Machine-learning estimates, not calculations

1. trigonal PtSe₂(0001)/rhombohedral RbSmS₂(0001) junction: ML-estimated r2SCAN+rVV10 (remark: this method failed a lab check: work of separation) ideal work of separation 0.26 J/m2
2. orthorhombic LaInO₃(100)/tetragonal BaMoO₄(001) junction: ML-estimated r2SCAN+rVV10 ideal work of separation 0.91 J/m2
3. hexagonal Pd₂Si(112̄1)/monoclinic MoTe₂(001) junction: ML-estimated r2SCAN+rVV10 ideal work of separation 0.88 J/m2
4. cubic Na(110)/tetragonal Sn(110) junction: ML-estimated r2SCAN+rVV10 ideal work of separation 1.03 J/m2
5. cubic NbN(100)/trigonal Sc₂C(101̄0) junction: ML-estimated r2SCAN+rVV10 ideal work of separation 2.8 J/m2
6. cubic VN(100)/orthorhombic SrBi₂Ta₂O₉(100) junction: ML-estimated r2SCAN+rVV10 (remark: this method failed a lab check: work of separation) ideal work of separation 1.28 J/m2
7. trigonal Ni₂In₃(101̄0)/orthorhombic InOF(100) junction: ML-estimated r2SCAN+rVV10 (remark: this method failed a lab check: work of separation) ideal work of separation 1.79 J/m2
8. tetragonal TaAs(103)/tetragonal MgTa₂O₆(100) junction: ML-estimated r2SCAN+rVV10 (remark: this method failed a lab check: work of separation) ideal work of separation 0.45 J/m2
9. cubic TiIr₃(110)/orthorhombic BaAu₂P₄(001) junction: ML-estimated r2SCAN+rVV10 (remark: this method failed a lab check: work of separation) ideal work of separation 3.53 J/m2
10. hexagonal Ni₃N(0001)/cubic NaCl(100) junction: ML-estimated r2SCAN+rVV10 (remark: this method failed a lab check: work of separation) ideal work of separation 0.56 J/m2
11. cubic TiN(100)/hexagonal YSi₂(101̄0) junction: ML-estimated r2SCAN+rVV10 ideal work of separation 1.21 J/m2
12. tetragonal Ta₂B(001)/cubic KTaO₃(100) junction: ML-estimated r2SCAN+rVV10 (remark: this method failed a lab check: work of separation) ideal work of separation 1 J/m2
13. monoclinic MoTe₂(001)/monoclinic GdNbO₄(010) junction: ML-estimated r2SCAN+rVV10 (remark: this method failed a lab check: work of separation) ideal work of separation 0.25 J/m2
14. hexagonal ZrB₂(101̄1)/cubic AlSb(100) junction: ML-estimated r2SCAN+rVV10 (remark: this method failed a lab check: work of separation) ideal work of separation 1.93 J/m2
15. tetragonal Zr₂Si(101)/hexagonal Zn(101̄0) junction: ML-estimated r2SCAN+rVV10 ideal work of separation 2.86 J/m2
16. MoN(101̄0) with a Ce(111) overlayer: ML-estimated r2SCAN+rVV10 (remark: this method has passed no lab check, and failed one on pairs that react) ideal work of separation 3.16 J/m2